Crystal, Symmetry, Case, Theory, Remark, Result
Rh2SbScTeZr, "P-4m2, No. 115", -, ML-r2SCAN+rVV10, -, mean electron mass 0.98 m_e
BaGeF6(11-20) [R-3m]/GaAs(110) [F-43m] interface, -, -, ML-r2SCAN+rVV10 with HSE06 band edges, -, valence offset (film less substrate) -6.00 eV
amorphous Ge46Ga6Si5Se43, -, -, an ML model of a learned potential, -, density 4.59 g/cm³
Al8Ca5La5Mg4Zn4, "Amm2, No. 38", -, ML-r2SCAN, -, predicted band gap 0.00 eV
Cd3Be2(HAsO4)2(AsO4)2·4H2O, "P2_1/c, No. 14", -, ML-HSE06, -, predicted band gap 4.92 eV
Cu2In2Ni3Te4, "R-3m, No. 166", -, ML-r2SCAN+rVV10, -, predicted band gap 0.00 eV
InSe (indium monoselenide), "C2/m, No. 12", F-on-Se substitution, ML-r2SCAN+rVV10 with HSE06 band edges, further charges may be stable, transition level above valence band (+1/0) 1.33 eV
Ba3Bi3GeNbO14Si, "Fdd2, No. 43", 300 K, ML-r2SCAN, -, isotopically pure lattice thermal conductivity 0.92 W/(m K)
C13H14O3, P-1, -, ML-r2SCAN+rVV10, -, mean electron mass 7.3 m_e
Fm-3m BaO(100) on F-43m LuNiSb(110), -, -, ML-r2SCAN+rVV10, this method failed a lab check, work of separation 1.07 J/m²
crystalline Mo3Mg/a-HfSiO4 gate stack, -, -, ML-r2SCAN, a learned potential made the glass; this method failed a lab check, effective work function 4.07 eV
GaN(0001) with an Yb3Si5 overlayer, -, -, ML-r2SCAN, -, interface energy 1.01 J/m²
Co2NbPd, "P4/mmm, No. 123", -, ML-r2SCAN, -, phonon-limited resistivity at 300 K 16.1 μΩ cm
Zn4HfN4, P1, -, ML-r2SCAN, -, predicted band gap 1.05 eV
VO2(OH)·H2O, "Pc, No. 7", -, ML-r2SCAN, -, electronic permittivity by r2SCAN 3.83
RbBF4 (rubidium tetrafluoroborate), "Pnma, No. 62", "S-on-F substitution, at the chemical potential limit most favorable to the defect", ML-r2SCAN with HSE06 band edges, further charges may be stable, formation energy with Fermi level in mid gap 2.32 eV
Ga6SeO12, P-1, (101) surface, ML-r2SCAN, -, ionization energy 7.80 eV
BaFLiNb2O6, "Ima2, No. 46", -, ML-r2SCAN, -, electronic permittivity by r2SCAN 4.32
β-(AlxGa1−x)2O3 (x = 0.625)/β-(AlxIn1−x)2O3 (x = 0.75) heterostructure on β-Al0.75Ga1.25O3(010), -, -, an ML model of a dielectric-dependent hybrid + SOC, this method failed a lab check, hole barrier from the first layer into the second 0.16 eV
In0.625Al0.375P/MgS0.125Se0.875 on In0.41Al0.59As(110), -, -, ML-HSE06 + SOC, this method failed a lab check, hole barrier from the first layer into the second 1.38 eV
LaCu3Al4O12, Im-3, -, ML-r2SCAN, without LO-TO splitting, top optical phonon 707 cm-1
glassy Ga–S (33 at.% Ga and 67 at.% S), -, -, ML-r2SCAN+D3, a learned potential made the glass, predicted gap without tail states 2.11 eV
Ba2CuH5, I4mm, -, ML-r2SCAN, -, mean electron mass 0.73 m_e
Ga2HoTa3, "P4_132, No. 213", (221) slab, ML-r2SCAN, -, surface energy 1.99 J/m2